Estimated by a model fitted to DFT

4H-SiC, substitutional bismuth on the silicon sublattice beside beryllium in place of one silicon atom / surrogate HSE06 / stabilization energy of the pair in Be_Si(-1) + Bi_Si(+1) → Be_Si–Bi_Si(0) 0.79 eV